Approximate values from a learned model for possibly hypothetical materials (not calculations):

| compound | space group | functional | remark | result |
|---|---|---|---|---|
| K3AsP4OsPb3 | Pnma, orthorhombic | ML-HSE06 | - | predicted E_g 1.01 eV |
| BaBiAlSe4 | P21/m | ML-r²SCANh | - | low-frequency dielectric constant 25.0 |
| Sr3Al2Zn2 | Immm | ML-r2SCAN | - | ħω_p 3.21 eV |
| Al0.76Ge0.24O1.62 glass | - | ML-r2SCAN | a learned potential made the glass | ε_s 8.9 |